# Machine-learning estimates for materials that may not exist (not calculations)

monolayer Bi2Se3 on NiSi2(110) / ML-r²SCAN+rVV10 with HSE06 band edges (remark: this method failed a lab check) / barrier height Φ_Bn -0.69 eV
monolayer ZrS2 on NbSe2 / ML-r²SCAN+rVV10 with HSE06 band edges (remark: this method failed a lab check) / barrier height Φ_Bn 0.69 eV
monolayer MoSSe (S side down) on Ru(10-10) / ML-r²SCAN+rVV10 with HSE06 band edges (remark: this method failed a lab check) / barrier height Φ_Bn 0.71 eV
TiN (110)–MoS2 monolayer interface / ML-r²SCAN+rVV10 with HSE06 band edges (remark: this method failed a lab check) / barrier height Φ_Bn 0.33 eV
Au (111)–MoSSe monolayer (S side down) interface / ML-r²SCAN+rVV10 with HSE06 band edges (remark: this method failed a lab check) / barrier height Φ_Bn 0.44 eV
Rh (110)–Sb2Te3 monolayer interface / ML-r²SCAN+rVV10 with HSE06 band edges (remark: this method failed a lab check) / barrier height Φ_Bn -0.08 eV
PdBi2–WSi2N4 monolayer interface / ML-r²SCAN+rVV10 with HSE06 band edges (remark: this method failed a lab check) / barrier height Φ_Bn 0.69 eV
Ta2Se–HfSe2 monolayer interface / ML-r²SCAN+rVV10 with HSE06 band edges (remark: this method failed a lab check) / barrier height Φ_Bn 0.18 eV
NiAl (110)–MoSi2N4 monolayer interface / ML-r²SCAN+rVV10 with HSE06 band edges (remark: this method failed a lab check) / barrier height Φ_Bn 1.02 eV
ZrSiTe–BiOI monolayer interface / ML-r²SCAN+rVV10 with HSE06 band edges (remark: this method failed a lab check) / barrier height Φ_Bn 0.10 eV
Sc (10-10)–α-In2Se3 monolayer (tetrahedral In down) interface / ML-r²SCAN+rVV10 with HSE06 band edges (remark: this method failed a lab check) / barrier height Φ_Bn 0.40 eV
HfSiS–MoSi2N4 monolayer interface / ML-r²SCAN+rVV10 with HSE06 band edges (remark: this method failed a lab check) / barrier height Φ_Bn 1.18 eV
monolayer WSi2N4 on HfN(100) / ML-r²SCAN+rVV10 with HSE06 band edges (remark: this method failed a lab check) / barrier height Φ_Bn -0.02 eV
Zr (0001)–α-In2Se3 monolayer (tetrahedral In down) interface / ML-r²SCAN+rVV10 with HSE06 band edges (remark: this method failed a lab check) / barrier height Φ_Bn 0.56 eV
monolayer MoTe2 on Au(110) / ML-r²SCAN+rVV10 with HSE06 band edges (remark: this method failed a lab check) / barrier height Φ_Bn 0.54 eV
Au (111)–MoSSe monolayer (Se side down) interface / ML-r²SCAN+rVV10 with HSE06 band edges (remark: this method failed a lab check) / barrier height Φ_Bn 0.92 eV
monolayer HfSe2 on Pd(110) / ML-r²SCAN+rVV10 with HSE06 band edges (remark: this method failed a lab check) / barrier height Φ_Bn 0.40 eV
NiTe2–PdSe2 monolayer interface / ML-r²SCAN+rVV10 with HSE06 band edges (remark: this method failed a lab check) / barrier height Φ_Bn 0.92 eV
Rh (111)–WS2 monolayer interface / ML-r²SCAN+rVV10 with HSE06 band edges (remark: this method failed a lab check) / barrier height Φ_Bn 0.94 eV
Y (0001)–ZrS3 monolayer interface / ML-r²SCAN+rVV10 with HSE06 band edges (remark: this method failed a lab check) / barrier height Φ_Bn -0.05 eV
TaN (100)–SnS monolayer interface / ML-r²SCAN+rVV10 with HSE06 band edges (remark: this method failed a lab check) / barrier height Φ_Bn 0.72 eV
monolayer Sb2Te3 on Pt3Sn(111) / ML-r²SCAN+rVV10 with HSE06 band edges (remark: this method failed a lab check) / barrier height Φ_Bn -0.02 eV
PtTe–HfSe2 monolayer interface / ML-r²SCAN+rVV10 with HSE06 band edges (remark: this method failed a lab check) / barrier height Φ_Bn 0.26 eV
TiN (100)–HfSe2 monolayer interface / ML-r²SCAN+rVV10 with HSE06 band edges (remark: this method failed a lab check) / barrier height Φ_Bn 0.14 eV
Bi (01-12)–Sb2Te3 monolayer interface / ML-r²SCAN+rVV10 with HSE06 band edges (remark: this method failed a lab check) / barrier height Φ_Bn -0.15 eV
monolayer Bi2Te3 on ZrTe2 / ML-r²SCAN+rVV10 with HSE06 band edges (remark: this method failed a lab check) / barrier height Φ_Bn -0.07 eV
CoSi2 (111)–PdSe2 monolayer interface / ML-r²SCAN+rVV10 with HSE06 band edges (remark: this method failed a lab check) / barrier height Φ_Bn 1.02 eV
monolayer α-In2Se3 (octahedral In down) on Fe(110) / ML-r²SCAN+rVV10 with HSE06 band edges (remark: this method failed a lab check) / barrier height Φ_Bn 0.01 eV
Sc (0001)–SnSe2 monolayer interface / ML-r²SCAN+rVV10 with HSE06 band edges (remark: this method failed a lab check) / barrier height Φ_Bn 0.41 eV
Ag (110)–SnSe2 monolayer interface / ML-r²SCAN+rVV10 with HSE06 band edges (remark: this method failed a lab check) / barrier height Φ_Bn 0.02 eV
Co (0001)–SnS2 monolayer interface / ML-r²SCAN+rVV10 with HSE06 band edges (remark: this method failed a lab check) / barrier height Φ_Bn 0.40 eV
NbSe2–WS2 monolayer interface / ML-r²SCAN+rVV10 with HSE06 band edges (remark: this method failed a lab check) / barrier height Φ_Bn 1.75 eV